At the ML-r2SCAN with HSE06 band edges level, Zr3Au on GaP(110) (remark: this method failed a lab check) shows a Schottky barrier to the conduction band of 1.09 eV. At the ML-r2SCAN+rVV10 level, non-crystalline Al₀.₅₂Si₀.₃₁Sc₀.₁₁Y₀.₀₆O₀.₇₂₇N₀.₆₁₉ (remark: a learned potential made the glass) shows an E of 168 GPa. According to ML-r2SCAN, the (103) surface of Cu2ZrO4 [I41/a] has a specific surface energy of 1.63 J/m2. At the ML-r2SCAN+rVV10 level, C₁₀H₁₂O₄ [P-1] shows an estimated band gap of 3.43 eV.